Learned estimates of DFT results (not simulated directly)

| Formula | Space group | Case | Method | Remark | Result |
|---|---|---|---|---|---|
| BBi | Fm-3m | - | ML-r2SCAN+rVV10 | without LO-TO splitting | ω_max(Γ) 588 cm^-1 |
| Ti9Al5Fe4Sn2 | P4332 | (100) surface | ML-DFT (r2SCAN) | - | vacuum work function 4.0 eV |
| a-B₀.₅₈Si₀.₂₆Ge₀.₁₆Ox | - | - | ML-r2SCAN with HSE06's shift | a learned potential made the glass; this method failed a lab check | predicted E_g (Tauc) 6.6 eV |
| copper scandium bismuth sulfide CuSc₂₃Bi₈S₄₈ | Pm | - | ML-HSEsol | - | enthalpy of formation -1.6 eV atom⁻¹ |